Machine-learning estimates, not calculations

4H-SiC [P63mc], Si on C's site next to a vacancy of Si by ML-HSE06 (remark: shallow levels aren't counted) => 0/-1 ionization level above the VBM 1.48 eV
monoclinic HfO2 [P21/c], substitutional Fe on the Hf sublattice next to interstitial Fe by ML-HSE06 => equilibrium binding energy at the conduction band's bottom 0.22 eV